crystal; functional; remark; density [g cm⁻³]
melt-quenched amorphous Mo47Fe36B17; ML-r²SCAN; a learned potential made the glass; 8.7
amorphous Mo96Y4 oxide; ML-r²SCAN+rVV10; a learned potential made the glass; 4.6
amorphous Sn32Al27Zr27Zn14 oxide; ML-r²SCAN+rVV10; a learned potential made the glass; 5.4
glassy In10Ga8Se82; ML-r²SCAN+rVV10; a learned potential made the glass; 4.7